tetragonal La2Au2Bi [P4/mbm], Au and Bi on each other's sites, charge: 0; ML-DFT (r2SCAN); total energy change on exchanging the positions of two nearby atoms 1.2 eV
trigonal GeSiAsP [P3m1], P and Si on each other's sites, charge: 0; ML-DFT (r2SCAN); total energy change on exchanging the positions of two nearby atoms 0.7 eV
cubic Lu3Ga5S12 [Ia-3d], Ga and Lu on each other's sites, charge: 0; ML-DFT (r2SCAN); total energy change on exchanging the positions of two nearby atoms 2.3 eV
tetragonal TiWC2 [P4/mmm], C and Ti on each other's sites, charge: 0; ML-DFT (r2SCAN); total energy change on exchanging the positions of two nearby atoms 11.7 eV
orthorhombic Ag3AsSe4 [Pmn21], As and Se on each other's sites, charge: 0; ML-DFT (r2SCAN); total energy change on exchanging the positions of two nearby atoms 1.9 eV
BaTa2AlGaO8 [Pnma], Ba and Ta on each other's sites, charge: 0; ML-DFT (r2SCAN); total energy change on exchanging the positions of two nearby atoms 5.6 eV
monoclinic CaZnFe4S4O4 [C2/c], Zn and Fe on each other's sites, charge: 0; ML-r2SCAN+rVV10; total energy change on exchanging the positions of two nearby atoms 0.5 eV
tetragonal Pt5InAs [P4/mmm], In and Pt on each other's sites, charge: 0; ML-DFT (r2SCAN); total energy change on exchanging the positions of two nearby atoms 2.4 eV